Estimates, from a fitted model

ML-estimated elastic constant c11 [gigapascals]
Ta0.2Ti0.8Co: 242
Mn0.01Cu0.99Cl2O2: 61
Br6 Se1: 14.0
Hf0.92Se0.96O0.04: 198
Ge1 Nb1 Ni1: 294
Hf₀.₈Y₀.₂O₁.₉₀₉: 357
Fe₀.₆₂Ti₁.₃₈O₃: 272
Br9 In2 K3: 20.9
As2 F2 O6 Zn1 (P-3m1): 91
nickel monocarbide (P-6m2): 334
K1 Nd1 O2: 178
Nb₀.₁Ti₀.₉C₀.₉₁: 514
F₂: 6.3
Mg₀.₁Ta₀.₉PbO₃: 206
Nb₀.₄Mo₀.₆: 385
Ag1 Br6 Cs2 Y1 (Fm-3m): 38.5
rubidium monophosphide (P6₃/mmc): 34.6
CdGe: 83
K5As2Se: 30.4
Ag1 Bi1 Br6 Rb2 (Fm-3m): 40.5
Ag1 O2 Sm1: 159
O1 Si2 (P6/mmm): 175
Mn₂.₇₈Fe₀.₂Ge: 156
Cl23 Pb7 Rb9: 37.9